Rough figures, taken from calculations and perturbed at random

1. monoclinic ZrO₂, La_{Zr}–Hᵢ complex: approximate HSE binding energy (positive if they attract) (between neutral defects) 4.8 eV
2. corundum Al₂O₃ (R-3c, no. 167), migration of the Ru interstitial, singly positive, unpaired electrons: 1: approximate r²SCAN migration barrier (within the (0 0 1) plane) 2.51 eV
3. monoclinic HfO2 (P21/c), Sr on Hf's site next to Zr on Hf's site: approximate HSE (remark: the host may rearrange around Sr_Hf–Zr_Hf(+2); the host may rearrange around Sr_Hf(+2)) binding energy (positive if they attract) (Sr_Hf(+2) + Zr_Hf(0) → Sr_Hf–Zr_Hf(+2)) -0.24 eV
4. wurtzite GaN (P63mc), P on N's site next to Sc on Ga's site: approximate HSE (remark: P_N–Sc_Ga(+6) can rearrange into a lower defect; P_N–Sc_Ga(+6) may not be converged) transition level above valence band (+6/+1) -0.22 eV